Estimates for ideal, clean interfaces

ML-predicted r2SCAN+rVV10 predicts that a film of trigonal Ti₃O(0001) on monoclinic Pd₅B₂(201) has an ideal work of separation of 4.78 J/m^2.
ML-predicted r2SCAN+rVV10 gives I4/mmm WSi2(101) on R-3m NaTmS2(10-14) (remark: this method failed a lab check: work of separation) an ideal work of separation of 0.95 J/m^2.
ML-predicted r2SCAN+rVV10 gives a film of cubic LaNi₂(111) on hexagonal Pt₂B(0001) an ideal work of separation of 3.52 J/m^2.
ML-predicted r2SCAN+rVV10 predicts that P4/mmm MnAl(001) on R-3m TlBiS2(10-14) (remark: this method failed a lab check: work of separation) has an ideal work of separation of 2.06 J/m^2.
ML-predicted r2SCAN+rVV10 gives a film of rhombohedral Ni₃C(101̄4) on cubic PbTe(100) (remark: this method failed a lab check: work of separation) an ideal work of separation of 1.97 J/m^2.
ML-predicted r2SCAN+rVV10 predicts that Cu(001) bonded to BN(0001) (layered boron nitride structure) (remark: this method failed its lab check) has an ideal work of separation of 0.44 J/m^2.
ML-predicted r2SCAN+rVV10 predicts that a film of hexagonal Nb₄AlC₃(0001) on trigonal PtSe₂(0001) has an ideal work of separation of 2.28 J/m^2.
ML-predicted r2SCAN+rVV10 gives a film of tetragonal Ba₂Nb₅O₉(001) on tetragonal CdSnAs₂(100) (remark: this method failed a lab check: work of separation) an ideal work of separation of 0.77 J/m^2.